AlTaO4 in Cmmm by ML-r2SCAN => estimated direct-gap volume deformation potential aV 0.07 eV
barium yttrium tungsten oxide Ba₂YWO₆ in P1̄, #2 by ML-r²SCAN+U => estimated direct-gap volume deformation potential aV 1.02 eV
LiPO2Br2 in C2/c by ML-r2SCAN => estimated direct-gap volume deformation potential aV -0.42 eV
potassium niobium vanadium oxide KNb₂VO₈ in P3, #143 by ML-r2SCAN => estimated direct-gap volume deformation potential aV -0.23 eV
Sb₂O₂(S₂O₅)(SO₃)₂ in Pc, #7 by ML-r2SCAN => estimated direct-gap volume deformation potential aV -0.91 eV
YCoB₂O₆ in P2₁2₁2₁, #19 by ML-r²SCAN+U+rVV10 => estimated direct-gap volume deformation potential aV -2.55 eV
Ca₂LiScO₃Se in P4/nmm, #129 by ML-r2SCAN => estimated direct-gap volume deformation potential aV -1.87 eV
strontium cadmium oxide SrCdO₂ in Pnma, #62 by ML-r2SCAN => estimated direct-gap volume deformation potential aV -2.45 eV
Lu3SbO7 in P-1 by ML-r2SCAN => estimated direct-gap volume deformation potential aV -4.57 eV
AcZnPO in R3̄m, #166 by ML-r2SCAN => estimated direct-gap volume deformation potential aV -1.58 eV
ZnZrF6 in R-3 by ML-r²SCAN+U => estimated direct-gap volume deformation potential aV 0.25 eV
tin cobalt chloride SnCo₂Cl₆ in P4₂/mnm, #136 by ML-r²SCAN+U => estimated direct-gap volume deformation potential aV 1.67 eV
barium cobalt oxide Ba₃Co₂O₆ in I4/mmm, #139 by ML-r²SCAN+U => estimated direct-gap volume deformation potential aV -0.09 eV
Ba₄P₂SnSe₁₁ in Cmc2₁, #36 by ML-r²SCAN+rVV10 => estimated direct-gap volume deformation potential aV 1.15 eV
magnesium zinc cadmium selenide MgZn₂Cd₂Se₅ in I4̄m2, #119 by ML-r²SCAN+rVV10 => estimated direct-gap volume deformation potential aV -3.11 eV